Output of a DFT surrogate for known or invented materials (not calculations):

formula  space group  theory  hole mass [m_e]
W$_3$V$_2$O$_{12}$  Pbcn  ML-r²SCAN+U  10
CaNa$_2$P$_4$O$_{12}$  Fmmm  ML-r²SCAN  4